Compound  Symmetry  Case  Theory  Remark  Result
CsGaSe2  I-4m2, no. 119  -  ML-DFT (r2SCAN)  -  formation enthalpy -1.07 eV atom⁻¹
Cd2Ag4SnGeS8  Pmn21, no. 31  absolute temperature 300 K  ML-DFT (r2SCAN)  -  lattice thermal conductivity without isotope scattering 0.55 W m⁻¹ K⁻¹
Gd4Ni4AsSe3  P63/mmc, no. 194  -  ML-hybrid DFT (HSE06)  -  estimated band gap 0.00 eV
Ba(BF4)F  Pmn21  -  ML-hybrid DFT (HSE06)  -  estimated band gap 10.06 eV
Cs4RbTl3Mn8Cr12O48  R3  -  ML-r2SCAN+U  -  modulus of rigidity (G) 32.8 GPa
Zr  P63/mmc, no. 194  isolated Mo solute atom  ML-DFT (r2SCAN)  -  solution enthalpy referenced to the pure solute element 1.24 eV
Rh2O3  Imma  Rh and O on each other's sites, charge: 0  ML-DFT (r2SCAN)  -  swap energy ΔE_swap for two nearby atoms 6.22 eV
Bi3MnS6  P21/m, no. 11  native bismuth interstitial (Bi_i), at the allowed chemical potentials that minimize its formation energy  ML-r2SCAN+rVV10 with HSE06 band edges  further charges may be stable  defect formation energy at mid-gap 0.72 eV
SiO2/HfO2 (amorphous, oxide dipole layer with Rb/Ge = 75/25)  -  -  ML-DFT (r2SCAN)  a learned potential made the glass; this method failed a lab check; the HfO2 is largely crystalline  threshold-voltage change (ΔVTH) -1.631 V
MnZn4  I4/m, no. 87  (110) surface plane  ML-DFT (r2SCAN)  -  work function 4.17 eV
ScHfPSe  R3m  (01-15) surface  ML-DFT (PBEsol)  -  surface energy γ 1.31 J m⁻²
CaMg2N2  Pccm, no. 49  -  ML-hybrid DFT (HSE06)  -  high-frequency dielectric constant 4.99
KI  Fm-3m  -  ML-r2SCAN and r2SCAN+rVV10  -  static dielectric constant κ 4.84
MgHg3S4  I-42m, no. 121  temperature: 300  ML-DFT (r2SCAN)  -  mean κ_lat at 300 K with no phonon–isotope scattering (r2SCAN phonon BTE) 0.56 W m⁻¹ K⁻¹
GaN(0001) covered by Cr3Si  -  -  ML-r2SCAN with HSE06 band edges  this method failed a lab check  n-type SBH 0.74 eV
junction between MgSe and MgS0.25Se0.6875Te0.0625, pseudomorphic on InP(001)  -  -  ML-HSE06+SOC  this method failed a lab check  valence band discontinuity ΔEv (positive if higher in the first layer) -0.32 eV
Cu2HfTe2Se  C2/m, no. 12  substitutional arsenic on the tellurium site (As_Te), at the allowed chemical potentials that minimize its formation energy  ML-r2SCAN with HSE06 band edges  further charges may be stable  defect formation energy at mid-gap 0.44 eV
largely disordered PtTi on amorphous Al2O3  -  -  ML-DFT (r2SCAN)  a learned potential made the glass; this method failed a lab check  EWF 4.03 eV
Bi in Ag at 450 K  -  -  ML-DFT (r2SCAN)  -  GB segregation free energy -0.36 eV
Pr4Ta5Cr2Ni3C10  C2/m, no. 12  -  ML-DFT (r2SCAN)  -  formation enthalpy -0.43 eV atom⁻¹
KAuCl4  C2/c, no. 15  (001) surface plane, from the bulk band edges  ML-r2SCAN+rVV10  -  E_vac − E_VBM 7.20 eV
amorphous Ni70Ga13Ti17  -  -  ML-DFT (r2SCAN)  a learned potential made the glass  formation energy E_f -0.28 eV atom⁻¹
YAg(100)/Ag2SiS3(001) Schottky contact  -  -  ML-r2SCAN+rVV10 with HSE06 band edges  this method failed a lab check  n-type SBH 0.59 eV
Rb2F3  Cmc21  -  ML-hybrid DFT (HSE06)  -  estimated band gap 2.92 eV